ML-r2SCAN gives NaYB₁₂ (Fm-3m, #225) an estimated band gap of 0.00 eV.
ML-r2SCAN gives SbAsSeS₂ (P2₁, #4) (at 300 K) a lattice contribution to thermal conductivity in the isotopically pure limit of 1.10 W/mK.
ML-HSE06+SOC gives the GaAs/Al₀.₀₆₂₅Ga₀.₉₃₇₅As₀.₈₁₂₅P₀.₁₈₇₅ heterojunction, (001) orientation, at the in-plane lattice constant of InP (remark: this method failed a lab check) a VBM of GaAs relative to Al₀.₀₆₂₅Ga₀.₉₃₇₅As₀.₈₁₂₅P₀.₁₈₇₅ of 0.06 eV.
ML-HSE06 gives Sc on Hf's site in HfGe2O6 (C2/c) (remark: further charges may be stable) an E(0/-) - E_VBM of 1.19 eV.